Machine-learning estimates for materials that may not exist.

formula; symmetry; functional; direct absorption edge (α = 10 μm⁻¹) [eV]
trigonal Ca2Bi2Se5; #164; ML-r2SCAN shifted to the HSE06 gap+SOC; 1.8
cubic ceric oxide (CeO2); #225; ML-r2SCAN shifted to the HSE06 gap; 3.7
triclinic C6H12Li2O12Se2; #2; ML-r2SCAN+rVV10 shifted to the HSE06 gap; 4.4
tetragonal RbPd2IF8; #119; ML-r2SCAN shifted to the HSE06 gap; 2.5
tetragonal Cs10O3Br4; #139; ML-r2SCAN shifted to the HSE06 gap; 4.4
triclinic K3LiTl2TcHgBr10; #2; ML-r2SCAN+rVV10 shifted to the HSE06 gap; 2.9
rhombohedral TlAuO; #166; ML-r2SCAN shifted to the HSE06 gap; 2.2
trigonal SrCa3Ce12ZrIn2N22; #164; ML-r2SCAN shifted to the HSE06 gap; 2.6
orthorhombic lead caproate (C12H22O4Pb); #21; ML-r2SCAN+rVV10 shifted to the HSE06 gap; 6.0
monoclinic SmY2BiO6; #14; ML-r2SCAN+U shifted to the HSE06 gap; 4.5
triclinic Tl4ThSe4; #2; ML-r2SCAN+rVV10 shifted to the HSE06 gap; 2.6
monoclinic Ce4Mn4Te11; #6; ML-r2SCAN+U shifted to the HSE06 gap; 1.5
monoclinic Ag3Rh3Se2S4; #8; ML-r2SCAN shifted to the HSE06 gap+SOC; 1.7
cubic actinium oxyfluoride (AcOF); #216; ML-r2SCAN+rVV10 shifted to the HSE06 gap; 6.7
C3H11N6O3AsS2; P-1; ML-r2SCAN+rVV10 shifted to the HSE06 gap; 4.5
PrCuO3; Pnma; ML-r2SCAN shifted to the HSE06 gap; 2.1
orthorhombic Sr4(CN2)N2; #62; ML-r2SCAN shifted to the HSE06 gap; 3.2
triclinic Ba3SrMgInTe5As3; #1; ML-r2SCAN+rVV10 shifted to the HSE06 gap; 2.0
monoclinic RbCr2IrO8; #12; ML-r2SCAN shifted to the HSE06 gap; 1.7
monoclinic Sr(NH3)2F2; #12; ML-r2SCAN+rVV10 shifted to the HSE06 gap; 8.2
monoclinic Na2PdF4; #14; ML-r2SCAN shifted to the HSE06 gap; 5.8
triclinic Ca2Mg3Nb10O30; #1; ML-r2SCAN shifted to the HSE06 gap; 4.7
monoclinic Cd4Si3AsAuF28; #12; ML-r2SCAN shifted to the HSE06 gap; 5.0
Ca2Sn2As3P; C2; ML-r2SCAN+rVV10 shifted to the HSE06 gap; 2.3